Approximate values from a learned model for possibly hypothetical materials (not calculations):

Within ML-r2SCAN, YS on top of GaAs(100) is found to have an interfacial energy of 0.19 J/m^2.

the (110) AgZrHf₂ surface (P4/mmm, #123) was studied in ML-r2SCAN, where its specific surface energy equals 1.81 J/m^2.

Within ML-r²SCAN+rVV10, the (101) Cd₂Zn₅Te₄Se₃ surface (I4/mcm, #140) is found to have a specific surface energy of 0.47 J/m^2.

P-3m1 Sc2C(0001) on Cm ScAl3N4(010) [wurtzite (11-20)] was studied in ML-r²SCAN+rVV10 (remark: this method failed a lab check), where its ideal work of separation (W_sep) equals 2.25 J/m^2.

Within ML-r2SCAN, the CaTa/ZrO₂ interface (remark: a learned potential made the glass) is found to have an unrelaxed W_sep of 3.24 J/m^2.

Within ML-r²SCAN+rVV10 with HSE06 band edges, Zn(0001) on C(111) (diamond structure) is found to have an n-SBH of 3.74 eV.

Within an ML model of a dielectric-dependent hybrid+SOC, β-Al₁.₂₅Ga₀.₇₅O₃/β-Al₁.₅In₀.₂₅Ga₀.₂₅O₃, coherently strained to (2̄01)-oriented β-In₂O₃ (remark: this method failed a lab check) is found to have a valence band discontinuity ΔE_v (positive if higher in β-Al₁.₂₅Ga₀.₇₅O₃) of 0.07 eV.

Within ML-r²SCAN+U and HSE06, honeycomb layered Co₂Na₃SbO₆ is found to have an ε_s of 8.9.